Surrogate-model predictions

P63/mmc Ti2GaN(0001) on Fm-3m Ir(100)
functional: ML-estimated r²SCAN+rVV10
work of separation per unit area: 6.98 J/m²

SrCaSi(001) covered by KBrO3(11-20)
functional: ML-estimated r²SCAN+rVV10
work of separation per unit area: 1.28 J/m²

P-3m1 Ta2C(10-10) on Fm-3m Cu(110)
functional: ML-estimated r²SCAN+rVV10
work of separation per unit area: 3.93 J/m²

Fm-3m Co2MnSn(111) on Pm-3m HoTl(111)
functional: ML-estimated r²SCAN+rVV10
work of separation per unit area: 3.44 J/m²